Estimated by a model fitted to DFT

Formula & Symmetry & System & Method & Result \\
\hline
Cu2O & Pn-3m & mobile interstitial Sb [+3], cuprite & estimated r2SCAN & long-range migration barrier 0.95 eV \\
ZnTe & F-43m & As_Te bound to a nearest-neighbour Te vacancy in the +3 charge state, zinc-blende & ML-r2SCAN & activation energy for migration 1.32 eV \\
monoclinic ZrO2 & - & Pd interstitial in the +4 charge state & ML-r2SCAN & migration enthalpy 3.32 eV \\
4H-SiC & - & Cu_C bound to a nearest-neighbour C vacancy in the -1 charge state & ML-estimated r2SCAN & migration barrier 4.42 eV \\
C & Fd-3m & vacancy-assisted Bi on C sites (with V_C) in charge state -2, diamond-cubic & estimated HSE06 & migration barrier 9.69 eV \\
GaP & - & Sn interstitial with charge 0, zinc-blende & surrogate r2SCAN & migration energy 0.81 eV \\
AlAs & F-43m & F migration by the vacancy mechanism, zinc-blende, on As's site, paired with a vacancy of As, charge +3 & ML-predicted r2SCAN & migration enthalpy 2.34 eV \\
HfO2 & P21/c & migration of interstitial Fe, monoclinic, charge 0 & ML-predicted HSE06 & migration barrier 2.36 eV \\
AlN & P63mc & 0 state of interstitial Mg, wurtzite & ML-HSE06 & migration energy 1.44 eV \\
InGaZnO4 & - & mobile interstitial Co carrying total charge 0, ordered crystalline & ML-estimated r2SCAN & energy barrier for diffusion (excluding formation) 0.42 eV \\
ZnS & - & vacancy-assisted Al on Zn sites (with V_Zn) in charge state -1, zinc-blende & surrogate r2SCAN & diffusion barrier 1.63 eV \\
hexagonal La2O3 & - & Br_O bound to a nearest-neighbour O vacancy in charge state +3 & surrogate HSE06 & migration energy 1.68 eV \\
zinc-blende GaSb & - & Ga-site Ni with an adjacent Ga vacancy with charge +1 & ML-HSE06 & migration barrier 1.49 eV \\
rutile O₂Sn & - & vanadium diffusing interstitially, 5+ charge state & ML-predicted r²SCAN & migration barrier 0.71 eV \\
BeO & P63mc & Cr migration by the interstitial mechanism, wurtzite, charge +2 & ML-predicted HSE06 & kinetic barrier to long-range diffusion 1.43 eV \\
TiO2 & P42/mnm & Re on interstitial sites in charge state +4, rutile & ML-r2SCAN & migration enthalpy 1.9 eV \\
In2O3 & - & N_int^+1, bixbyite & ML-HSE06 & diffusion barrier 1.94 eV \\
Si3N4 & P63/m & interstitial Ti in the 0 charge state, β-phase & estimated HSE06 & hopping barrier for long-range diffusion 0.57 eV \\
rutile GeO2 & - & C in interstitial configuration, q = -2 & estimated r2SCAN & long-range migration barrier 1.75 eV \\